# Properties predicted by machine learning for materials that may not exist

We ran ML-DFT-r2SCAN on the Nb3Be–ZrO2 interface (remark: a learned potential made the glass) and found that its unrelaxed work of separation is 3.38 J/m².
We ran ML-DFT-r2SCAN on the crystalline Ti3V–Al2O3 interface (remark: a learned potential made the glass) and found that its unrelaxed work of separation is 4.33 J/m².
When the largely disordered Y3Mo–Al2O3 interface is calculated with ML-DFT-r2SCAN (remark: a learned potential made the glass), the unrelaxed work of separation is 4.29 J/m².
When the Ni3Ga–Al2O3 interface is calculated with ML-DFT-r2SCAN (remark: a learned potential made the glass), the unrelaxed work of separation is 1.14 J/m².